{"compound": "Ca3Sc3PdRu5", "space_group": "I4122", "method": "ML-DFT (r2SCAN)", "B0 [GPa]": 99}
{"compound": "MnTa5Te4", "space_group": "Cmmm", "method": "ML-r2SCAN+rVV10", "B0 [GPa]": 56}
{"compound": "CrPd5B", "space_group": "P4/mmm", "method": "ML-DFT (r2SCAN)", "B0 [GPa]": 175}
{"compound": "Zr2Pd", "space_group": "Cmce", "method": "ML-r2SCAN+rVV10", "B0 [GPa]": 132}
{"compound": "Ni6TeO6F6", "space_group": "R-3", "method": "ML-DFT (r2SCAN)", "B0 [GPa]": 133}
{"compound": "Ta3W6Mo", "space_group": "P21/m", "method": "ML-DFT (r2SCAN)", "B0 [GPa]": 281}
{"compound": "LiMg3Te2Pb2O12", "space_group": "C2/m", "method": "ML-r2SCAN+rVV10", "B0 [GPa]": 121}
{"compound": "SrSn2B2O8", "space_group": "I4/mmm", "method": "ML-DFT (r2SCAN)", "B0 [GPa]": 168}
{"compound": "Li24Er7LuBr48", "space_group": "Cm", "method": "ML-r2SCAN+rVV10", "B0 [GPa]": 22}
{"compound": "Ba3O2S", "space_group": "P-3m1", "method": "ML-DFT (r2SCAN)", "B0 [GPa]": 60}
{"compound": "Sr3Pd2Al9", "space_group": "Immm", "method": "ML-DFT (r2SCAN)", "B0 [GPa]": 64}
{"compound": "YThTlZn3CdTe8", "space_group": "R-3m", "method": "ML-r2SCAN+rVV10", "B0 [GPa]": 33}
{"compound": "Zn6Fe6Pd11Pt27", "space_group": "R3", "method": "ML-DFT (r2SCAN)", "B0 [GPa]": 216}
{"compound": "HgNbSe2", "space_group": "R-3m", "method": "ML-r2SCAN+rVV10", "B0 [GPa]": 40}
{"compound": "N7H9NaO9S", "space_group": "P-1", "method": "ML-r2SCAN+rVV10", "B0 [GPa]": 25}
{"compound": "La6AsS5", "space_group": "C2/m", "method": "ML-DFT (r2SCAN)", "B0 [GPa]": 83}